# Learned estimates of DFT results for materials that may not exist (not first-principles results)

Ca2TmTaO6 [P2_1/c] by ML-DFT (r2SCAN) → isotropic average of the lattice thermal conductivity tensor at 300 K without isotopic disorder (phonon Boltzmann equation, r2SCAN meta-GGA) 3.5 W/m·K
CuInUS3 [Cmcm], absolute temperature 300 K by ML-r²SCAN+rVV10 → κL (isotopically pure) 1.10 W/m·K
Sc4Bi6Se5O10 [Pna2_1] by ML-r²SCAN+D4 → isotropic average of the lattice thermal conductivity tensor at 300 K without isotopic disorder (phonon Boltzmann equation, r2SCAN meta-GGA) 1.37 W/m·K
Ac6WO12 [R-3], absolute temperature 300 K by ML-DFT (r2SCAN) → κL (isotopically pure) 3.16 W/m·K
Fr3Cs3PuNpF12 [C2], absolute temperature 300 K by ML-r²SCAN+rVV10 → κL (isotopically pure) 0.64 W/m·K
HgCdSi2As4 [I-4] by ML-DFT (r2SCAN) → isotropic average of the lattice thermal conductivity tensor at 300 K without isotopic disorder (phonon Boltzmann equation, r2SCAN meta-GGA) 2.81 W/m·K
La3TaO7 [C222_1], absolute temperature 300 K by ML-DFT (r2SCAN) → κL (isotopically pure) 2.43 W/m·K
barium molybdate [I4_1/a], absolute temperature 300 K by ML-DFT (r2SCAN) → κL (isotopically pure) 2.56 W/m·K
Na5TaWSe8 [P-4], absolute temperature 300 K by ML-r²SCAN+rVV10 → κL (isotopically pure) 0.40 W/m·K
Yb3Y3MgV6O26 [P-1], at 300 K by ML-DFT (r2SCAN) → κL (isotopically pure) 2.27 W/m·K
ordered Mg0.5Zn0.5Te [Cm], absolute temperature 300 K by ML-r²SCAN+rVV10 → κL (isotopically pure) 9.7 W/m·K
PtTl8O8 [Fm-3m], absolute temperature 300 K by ML-DFT (r2SCAN) → κL (isotopically pure) 1.28 W/m·K